* orthorhombic BaCoNiAu (space group Amm2): ML-r²SCAN real part ε1 of the complex permittivity for 633 nm light 0.3
* MoCr2 (space group Cmcm): ML-r²SCAN real part ε1 of the complex permittivity for 633 nm light 12.0
* Ga3CuSi2As3Pd12 (space group P4mm): ML-r²SCAN real part ε1 of the complex permittivity for 633 nm light -5.8
* orthorhombic In16Ir7Ru4Rh (space group Ama2): ML-r²SCAN real part ε1 of the complex permittivity for 633 nm light 0.9
* orthorhombic MgRuB4 (space group Pbam): ML-r²SCAN real part ε1 of the complex permittivity for 633 nm light 9.1
* PdV2Se2S4 (space group C2/m): ML-r²SCAN+rVV10 real part ε1 of the complex permittivity for 633 nm light 11.6
* orthorhombic ZrNb2Ru5B2 (space group Cmmm): ML-r²SCAN real part ε1 of the complex permittivity for 633 nm light 23.1
* monoclinic TaTiS (space group P21/c): ML-r²SCAN real part ε1 of the complex permittivity for 633 nm light 4.2
* hexagonal Ni6MnAl2 (space group P-62m): ML-r²SCAN real part ε1 of the complex permittivity for 633 nm light -5.4
* monoclinic Sn2CrS6 (space group C2/m): ML-r²SCAN+rVV10 real part ε1 of the complex permittivity for 633 nm light 7.6
* orthorhombic Sc6Ir5Cu (space group Cmmm): ML-r²SCAN real part ε1 of the complex permittivity for 633 nm light -7.8
* Sc3TaNb2C6 (space group C2/m): ML-r²SCAN real part ε1 of the complex permittivity for 633 nm light 2.6
* monoclinic La2Zr5Fe8Si7 (space group P2/m): ML-r²SCAN real part ε1 of the complex permittivity for 633 nm light 3.5
* orthorhombic TiMoSnAl (space group Pmmm): ML-r²SCAN real part ε1 of the complex permittivity for 633 nm light 3.0
* cubic MgAg2Bi15 (space group Fd-3m): ML-r²SCAN real part ε1 of the complex permittivity for 633 nm light -20.5
* Y9In3Co10Sn6Pd9Pt6 (space group P4mm): ML-r²SCAN real part ε1 of the complex permittivity for 633 nm light -1.5